Surrogate-model predictions.

When C7F5Cl5OHf (space group P-1) is calculated with ML-r2SCAN+rVV10, the estimated band gap is 3.6 eV.

When Sr10Be5C3N6 (space group R-3m) is calculated with ML-r2SCAN+rVV10, the estimated band gap is 0.1 eV.

When BiO$_{15}$Pr$_{6}$Sc$_{3}$ (space group Pbca, No. 61) is calculated with ML-r2SCAN (remark: 4f levels left out), the estimated band gap is 3.5 eV.

We ran ML-r2SCAN on GdInO$_{3}$Zr (space group Cm, No. 8) and found that its estimated band gap is 0.0 eV.